The Ag vacancy in AgTiP2S6 (C2) was studied in ML-DFT-HSE06 (remark: further charges may be stable), where its acceptor ionization energy (-/0) equals 0.2 eV.
Within ML-HSE06 + SOC, a Cd0.875Mg0.125S0.75Te0.25/HgxZn1−xS (x = 0.375) heterostructure on a (001) GaAs substrate (remark: this method failed a lab check) is found to have a CBO (Hg0.375Zn0.625S relative to Cd0.875Mg0.125S0.75Te0.25) of -0.2 eV.